Learned estimates of DFT results for real and hypothetical materials.

ML-r2SCAN meta-GGA gives a rhombohedral Ba3Fe2O6(01-12) slab [R3c] a surface energy of 0.78 J/m².
ML-r²SCAN+U gives tetragonal Ca3Fe2O6 [I4/mmm] (remark: without LO-TO splitting) a highest zone-center phonon of 707 cm⁻¹.
ML-r²SCAN+U gives CrGeNbO6 [P-1] (remark: without LO-TO splitting) a highest zone-center phonon of 834 cm⁻¹.
ML-r²SCAN with hybrid band edges gives the GaN–Ba0.6Ta0.4O2.5 interface (remark: a learned potential made the glass; this method failed a lab check) an electron barrier of 1.97 eV.
ML-RPBE gives the (10-10) surface of Zr2AlC [P63/mmc] an adsorption energy of CO by RPBE of -1.61 eV.
ML-r²SCAN+rVV10 predicts that monoclinic Ge2SnF6 [P21/c] has a hole mass of 2.89 m_e.
an ML model of the study of adsorption in HSE06 (starting from r²SCAN's structures) predicts that a tetragonal HfPdGe(112) slab [I4/mmm] has an adsorption energy of O by HSE06 of -1.26 eV.
ML-r2SCAN meta-GGA predicts that a hexagonal Pd2ZrSn(10-10) slab [P63/mmc] has a surface energy of 1.64 J/m².
ML-r²SCAN+rVV10 gives a bilayer of LaS3 (remark: this method failed a lab check) a work of separation of 0.303 J/m².
ML-r2SCAN meta-GGA gives hexagonal BaMoN2 [P63/mmc] a shear modulus of 87 GPa.
ML-r2SCAN meta-GGA gives monoclinic Li2RuTaO6 [Cm] an electron effective mass of 1.35 electron masses.
ML-r2SCAN meta-GGA gives orthorhombic Ag3Au2Ni2 [Immm] a shear modulus of 35.0 GPa.
ML-r²SCAN+rVV10 gives amorphous Si51Ca47Al2 oxide (remark: a learned potential made the glass) a density of 2.79 g/cm³.
ML-HSE06 hybrid DFT predicts that amorphous Ta53As47 oxide (remark: a learned potential made the glass) has an estimated gap with tail states of 4.61 eV.
ML-r2SCAN meta-GGA gives tetragonal Lu5CN4 [P4/nmm] a formation energy of -1.67 eV per atom.
ML-HSE06 hybrid DFT gives rhombohedral BiCd2Te4 [R-3m] an estimated band gap of 0.00 eV.